The following values are all machine-learning estimates of the named functional's results, rather than calculations or measurements. Some random noise has been added.

Estimated HSE06 interstitial binding energy (relative to the existing neutral cluster and a distant neutral interstitial, positive if bound) for the defect in Si (Fd-3m) made by adding the Sc interstitial to the vacancy-centred BeV cluster: 4.28 eV.
If estimated r2SCAN is used for an extra F atom between lattice sites at the NbSi2/SiGe(110) interface (remark: an idealized interface), the resulting interfacial segregation energy (energy at the preferred interface site, taking the semiconductor interior as zero) is -0.85 eV.
The entry for a complex of one vacancy and one Ge and two In on adjoining lattice sites in Si (Fd-3m) (remark: all defects neutral) records the estimated HSE06 cumulative binding energy as about 4.1 eV.
When an interface between Ca and Si(110) containing Sb occupying one Si site (remark: an idealized interface) is treated with estimated r2SCAN, the interfacial dopant segregation energy is about -2.23 eV.
Turning to the nearest-neighbour configuration of Sr substituting for Sn and the Te-on-O substitution in rutile SnO2, the estimated HSE06 defect binding energy (pair and separate parts all uncharged, positive means bound) amounts to 3.67 eV.
Estimated HSE06 neutral binding energy (referenced to the two isolated neutral defects, positive if pairing is favoured) for a single Ta atom replacing Te directly beside H on the Mo sublattice in monolayer MoTe2: 3.06 eV.
Estimated r2SCAN segregation energy (minimum dopant energy over interface sites minus its energy within the semiconductor) for a single Zn atom replacing Si at the boundary between SiGe(001) and a film of ZrGe (remark: an idealized interface): -0.8 eV.
We report the estimated HSE06 defect binding energy (pair and separate parts all uncharged, positive means bound) for Zn on the Si sublattice in the first coordination shell of S substituting for Si in Si as 2.6 eV.
